According to ML-r2SCAN meta-GGA, Ca2MnTeSi2O10 (P2/c) has a largest site-resolved magnetic moment of 4.1 Bohr magnetons.